Estimated by a model fitted to DFT

formula  method  remark  result
Fm-3m CaF2(110) on Fm-3m Li2S(110)  ML-predicted r²SCAN+rVV10  -  interface separation energy 1 J/m2
BeTe (100) (F-43m)/Ba<sub>2</sub>ZnO<sub>3</sub> (001) (C2/c)  ML-predicted r²SCAN+rVV10  -  interface separation energy 1.5 J/m2
P4/mbm Ta3B2(100) on Pm-3n Mo3Ge(100)  ML-predicted r²SCAN+rVV10  -  interface separation energy 4.9 J/m2
Ru (10-10) (P6<sub>3</sub>/mmc)/MgAl<sub>2</sub>C<sub>2</sub> (10-11) (P-3m1)  ML-predicted r²SCAN+rVV10  this method failed a lab check: work of separation  interface separation energy 2.7 J/m2
LaB<sub>6</sub> (111) (Pm-3m)/Ga<sub>4</sub>GeO<sub>8</sub> (20-1) (C2/m)  ML-predicted r²SCAN+rVV10  this method failed a lab check: work of separation  interface separation energy 0.8 J/m2
P42/mnm RuO2(110) on Pm-3m Sc3InN(100)  ML-predicted r²SCAN+rVV10  -  interface separation energy 4.7 J/m2
R-3m Pt3Te4(0001) on I-42d AgAlSe2(101)  ML-predicted r²SCAN+rVV10  this method failed a lab check: work of separation  interface separation energy 0.4 J/m2
Zr<sub>2</sub>InN (0001) (P6<sub>3</sub>/mmc)/CaGa<sub>4</sub>O<sub>7</sub> (20-1) (C2/c)  ML-predicted r²SCAN+rVV10  this method failed a lab check: work of separation  interface separation energy 2.6 J/m2
Ru (0001) (P6<sub>3</sub>/mmc)/InPO<sub>4</sub> (001) (Cmcm)  ML-predicted r²SCAN+rVV10  this method failed a lab check: work of separation  interface separation energy 1.7 J/m2
MoSi-ended A15-structured Mo<sub>3</sub>Si (001) covered by Tl (0001)  ML-predicted r²SCAN+rVV10  this method has passed no lab check, and failed one on pairs that react  work of interfacial separation per unit area 1.6 J/m2
Zr<sub>5</sub>Te<sub>4</sub> (110) (I4/m)/Rh (100) (Fm-3m)  ML-predicted r²SCAN+rVV10  -  interface separation energy 2.7 J/m2
Pm-3m TiIr3(111) on P6322 Ni3N(0001)  ML-predicted r²SCAN+rVV10  -  interface separation energy 5.4 J/m2
Fm-3m Ni(110) on P2/c ScTaO4(010)  ML-predicted r²SCAN+rVV10  this method failed a lab check: work of separation  interface separation energy 1.5 J/m2
Ac (110) (Fm-3m)/SiO<sub>2</sub> (100) (P4<sub>1</sub>2<sub>1</sub>2)  ML-predicted r²SCAN+rVV10  this method failed a lab check: work of separation  interface separation energy 2.9 J/m2
Pm-3m NbIr3(100) on F-43m ScPdSb(100)  ML-predicted r²SCAN+rVV10  this method failed a lab check: work of separation  interface separation energy 3.5 J/m2
Pm-3m ZrRh3(111) on P4/mmm NbIr(101)  ML-predicted r²SCAN+rVV10  -  interface separation energy 5.3 J/m2
Ba<sub>2</sub>ZnSb<sub>2</sub> (010) (Ibam)/CuBS<sub>2</sub> (101) (I-42d)  ML-predicted r²SCAN+rVV10  -  interface separation energy 1.1 J/m2
ZrO<sub>2</sub> (111) (baddeleyite type) covered by Rh (001)  ML-predicted r²SCAN+rVV10  this method failed a lab check: a work of adhesion's change between two substrates  work of interfacial separation per unit area 1.6 J/m2
Au (111) (Fm-3m)/PdAs<sub>2</sub> (110) (Pa-3)  ML-predicted r²SCAN+rVV10  -  interface separation energy 1.7 J/m2